Estimated by a model fitted to DFT

B(Hf) diffusing via V(Hf) in charge state -5 in HfO2 (polar orthorhombic) was studied in estimated r2SCAN, where its activation energy for migration equals 2.35 eV.
Within ML-predicted HSE06, C-site Cl with an adjacent C vacancy with charge +1 in 4H-SiC is found to have a migration enthalpy of 4.18 eV.